Estimates for ideal, clean interfaces

With estimated r²SCAN+rVV10, we obtain for Pd(110) [Fm-3m]/Cs2HgO2(101) [I4/mmm] (remark: this method failed a lab check: work of separation) an interfacial work of separation of 0.9 J/m².

With estimated r²SCAN+rVV10, we obtain for La(111) on HfO2(210) (polar orthorhombic hafnia structure) (remark: this method failed a lab check: a work of adhesion's change between two substrates) an interfacial work of separation of 1.8 J/m².

Calculations on Im-3m Fe(110) on Fd-3m YPt2(100) with estimated r²SCAN+rVV10 yield an interfacial work of separation of 3.4 J/m².

With estimated r²SCAN+rVV10, we obtain for ZnSiN2(010) [Pna2_1]/AlInN2(010) [Pmc2_1] [wurtzite (10-10)] an interfacial work of separation of 2.3 J/m².

Calculations on P63/mmc Ti2InN(0001) on Cc Cu2SiS3(010) with estimated r²SCAN+rVV10 (remark: this method failed a lab check: work of separation) yield an interfacial work of separation of 3.5 J/m².

Calculations on TaN(11-20) [P-62m]/RbTbS2(10-14) [R-3m] with estimated r²SCAN+rVV10 (remark: this method failed a lab check: work of separation) yield an interfacial work of separation of 0.6 J/m².

Calculations on YH2(111) [Fm-3m]/CuAlS2(110) [I-42d] with estimated r²SCAN+rVV10 (remark: this method failed a lab check: work of separation) yield an interfacial work of separation of 1.1 J/m².

With estimated r²SCAN+rVV10, we obtain for Fm-3m ZrB12(100) on I41/amd TiO2(112) (remark: this method failed a lab check: work of separation) an interfacial work of separation of 1.7 J/m².

With estimated r²SCAN+rVV10, we obtain for ErSb(100) [Fm-3m]/Ti5Al2C3(0001) [R-3m] an interfacial work of separation of 2.5 J/m².

Calculations on TaN(100) [Fm-3m]/BaF2(111) [Fm-3m] with estimated r²SCAN+rVV10 (remark: this method failed a lab check: work of separation) yield an interfacial work of separation of 0.9 J/m².

With estimated r²SCAN+rVV10, we obtain for Sr3SnO(110) [Pm-3m]/ScNbO4(010) [P2/c] (remark: this method failed a lab check: work of separation) an interfacial work of separation of 1 J/m².

Calculations on Mo5Si3(110) [I4/mcm]/Li(110) [Im-3m] with estimated r²SCAN+rVV10 yield an interfacial work of separation of 2.3 J/m².

With estimated r²SCAN+rVV10, we obtain for the BeAl2O4(101)–CuAu(101) interface (remark: this method failed a lab check: a work of adhesion's change between two substrates) an interfacial work of separation of 1.1 J/m².

With estimated r²SCAN+rVV10, we obtain for Mo3Si(110) [Pm-3n]/Hf5Al3N(10-10) [P6_3/mcm] an interfacial work of separation of 4.2 J/m².

Calculations on Ti9Se2(010) [Pbam]/ZrSi(001) [Cmcm] with estimated r²SCAN+rVV10 yield an interfacial work of separation of 2.3 J/m².

With estimated r²SCAN+rVV10, we obtain for the ReB2(10−10)–Pt3Sn(111) interface (remark: this method has passed no lab check, and failed one on pairs that react) an interfacial work of separation of 4 J/m².